La3Ga3Si (Imm2), (010) surface by ML-r2SCAN -> γ_surf 0.7 J m⁻²
(211)-oriented Fe3Pt13 surface (Im-3m, cubic) by ML-r2SCAN -> γ_surf 2.1 J m⁻²
Rb15Al2Zn13Sn4Sb13 (P-42m), (110) surface by ML-r2SCAN -> γ_surf 0.3 J m⁻²
(1-21)-oriented SnTi7O16 surface (P1, triclinic) by ML-r2SCAN -> γ_surf 1.1 J m⁻²
(001)-oriented InAl2Sb3 surface (P4/n, tetragonal) by ML-r2SCAN -> γ_surf 0.4 J m⁻²
(110)-oriented CsCd2Cl5 surface (Cmmm, orthorhombic) by ML-r2SCAN+rVV10 -> γ_surf 0.3 J m⁻²
(10-10)-oriented SrHg3 surface (P63/mmc, hexagonal) by ML-r2SCAN -> γ_surf 0.4 J m⁻²
(001)-oriented Mg2Al2Te3As4O8 surface (Pnma, orthorhombic) by ML-r2SCAN -> γ_surf 0.2 J m⁻²
(210)-oriented Mg4In3Bi surface (Pmma, orthorhombic) by ML-r2SCAN+rVV10 -> γ_surf 0.6 J m⁻²
(0001)-oriented Nb3Tc2Tl surface (P-3m1, trigonal) by ML-r2SCAN -> γ_surf 1.5 J m⁻²
(001)-oriented CaSc3O2N2 surface (C2/m, monoclinic) by ML-r2SCAN -> γ_surf 1.3 J m⁻²
(101)-oriented InTiTaN4 surface (P21/c, monoclinic) by ML-r2SCAN -> γ_surf 1.2 J m⁻²
(100)-oriented NaLiPbSnBi6 surface (P21/m, monoclinic) by ML-r2SCAN+rVV10 -> γ_surf 0.4 J m⁻²
(21-30)-oriented Os2Co3Si surface (P63/mmc, hexagonal) by ML-r2SCAN -> γ_surf 2.6 J m⁻²
(101)-oriented Be5LuSe surface (P4/mmm, tetragonal) by ML-r2SCAN -> γ_surf 1.1 J m⁻²
(100)-oriented NaBaSbSe3 surface (P21/c, monoclinic) by ML-r2SCAN+rVV10 -> γ_surf 0.4 J m⁻²